# Estimates from a network trained on simulations for real and hypothetical materials (not simulated directly)

With ML-r2SCAN meta-GGA, we obtain for MgTiBa$_2$(113) surface in #123 an adsorption energy of OH by r2SCAN of -2.36 eV.

With ML-r2SCAN meta-GGA, we obtain for TaS$_2$O$_2$ in #130 a bulk modulus of 110 GPa.

With ML-r2SCAN meta-GGA, we obtain for Sn$_4$CoGa$_3$ in #140 a bulk modulus of 67 GPa.

With ML-r2SCAN+U+rVV10, we obtain for NiMn$_3$O$_8$ in #166 a bulk modulus of 81 GPa.

Calculations on MgSb$_4$(100) surface in #14 with ML-RPBE yield an adsorption energy of O by RPBE of 0.08 eV.

Calculations on the MgRh/β-Ga$_2$O$_3$ (001) interface with ML-r2SCAN meta-GGA yield an interface energy of -0.71 J/m².

With ML-r2SCAN meta-GGA, we obtain for a-(Al$_2$O$_3$)$_{0.407}$(SiO$_2$)$_{0.519}$(Ta$_2$O$_5$)$_{0.074}$ (remark: a learned potential made the glass) a static dielectric constant of 6.98.

With ML-r2SCAN meta-GGA, we obtain for Ca8N4Se in F-43m a predicted band gap of 0.41 eV.

With ML-r2SCAN meta-GGA, we obtain for C6H6BrCuNO4 in P21/c a hole mass of 13.6 m_e.

Calculations on YAgMo2O8 in C2/m with ML-r2SCAN meta-GGA yield a shear modulus of 33.5 GPa.

Calculations on Pt$_3$CTe(210) surface in #7 with ML-r2SCAN meta-GGA yield a surface energy of 0.72 J/m2.

Calculations on MoBe$_2$(211) surface in #227 with ML-r2SCAN meta-GGA yield a work function of 4.42 eV.

With ML-r2SCAN meta-GGA, we obtain for SrCaAlTaO$_6$ in #82 (remark: without LO-TO splitting) a top optical phonon of 862 cm-1.

With ML-r2SCAN+rVV10 with HSE06 band edges, we obtain for Fm-3m Pt(111) on P-3m1 SrZn2As2(10-11) (remark: this method failed a lab check) an electron barrier of 0.65 eV.

With ML-r2SCAN+rVV10, we obtain for Ba$_5$Li$_4$Cd$_2$Sb$_2$Mo$_2$O$_{12}$ in #12 a mean electron mass of 1.17 m_e.

Calculations on the Zn (0001)/single-layer WSSe (S side down) contact with ML-r2SCAN+rVV10 with HSE06 band edges (remark: this method failed a lab check) yield an electron barrier of 0.37 eV.